Surrogate-model predictions

compound; functional; remark; interfacial work of separation [J/m2]
1T'-MoTe2(001)/cubic LiBr(110); ML-estimated r²SCAN+rVV10; this method failed a lab check: work of separation; 0.19